Surrogate-model predictions

Crystal & Symmetry & Case & Theory & Migration barrier [eV] \\
\hline
zinc-blende CdTe & - & diffusion of interstitial Mo, q = +1 & ML-estimated r2SCAN meta-GGA & 0.85 \\
α-quartz GeO$_2$ & - & diffusion of interstitial C, q = 0 & ML-r2SCAN meta-GGA & 2.2 \\
rhombohedral LaAlO$_3$ & - & diffusion of interstitial Si, q = +4 & ML-predicted HSE06 hybrid DFT & 2.11 \\
4H-SiC & - & diffusion of interstitial Mn, q = +2 & estimated HSE06 hybrid DFT & 2.83 \\
θ-Al$_2$O$_3$ & - & v$_{\mathrm{Al}}$-mediated K$_{\mathrm{Al}}$ diffusion, q = -5 & surrogate r2SCAN meta-GGA & 2.83 \\
hexagonal La$_2$O$_3$ & - & diffusion of interstitial Sc, q = +1 & ML-predicted r2SCAN meta-GGA & 1.39 \\
wurtzite BeO & - & diffusion of interstitial Cr, q = +1 & ML-r2SCAN meta-GGA & 1.38 \\
tetragonal ZrO$_2$ & - & diffusion of interstitial Ni, q = 0 & estimated r2SCAN meta-GGA & 1.38 \\
HfO2 & P21/c & As migration by the interstitial mechanism, monoclinic, charge +5 & ML-estimated r2SCAN meta-GGA & 2.86 \\
rock-salt TiN & - & v$_{\mathrm{Ti}}$-mediated C$_{\mathrm{Ti}}$ diffusion & ML-estimated r2SCAN meta-GGA & 4 \\
ordered crystalline InGaZnO$_4$ & - & diffusion of interstitial vanadium, q = +1 & ML-predicted r2SCAN meta-GGA & 0.86 \\
MoS2 & P63/mmc & F migration by the interstitial mechanism, bulk 2H, charge +1 & ML-r2SCAN meta-GGA & 1.2 \\
Si3N4 & P63/m & O migration by the interstitial mechanism, β-phase, charge +2 & surrogate r2SCAN meta-GGA & 1.29 \\
SiO2 & P3221 & As migration by the interstitial mechanism, α-quartz, charge 0 & ML-estimated r2SCAN meta-GGA & 0.66 \\
ordered zinc-blende InGaAs$_2$ & - & diffusion of interstitial F, q = +1 & ML-HSE06 hybrid DFT & 1.36 \\
GaAs & F-43m & C migration by the vacancy mechanism, zinc-blende, on As's site, paired with a vacancy of As, charge -2 & ML-r2SCAN meta-GGA & 2.58 \\
fluorite-type NiSi$_2$ & - & v$_{\mathrm{Si}}$-mediated W$_{\mathrm{Si}}$ diffusion & estimated r2SCAN meta-GGA & 1.92 \\
ZrN & Fm-3m & Ba migration by the vacancy mechanism, rock-salt, on Zr's site, paired with a vacancy of Zr & ML-r2SCAN meta-GGA & 3.86 \\
diamond-cubic Ge & - & diffusion of interstitial Si, q = 0 & estimated HSE06 hybrid DFT & 0.6 \\
diamond-cubic Si & - & diffusion of interstitial Au, q = -1 & surrogate HSE06 hybrid DFT & 0.61 \\
rock-salt MgO & - & diffusion of interstitial Na, q = +1 & ML-estimated r2SCAN meta-GGA & 1.06 \\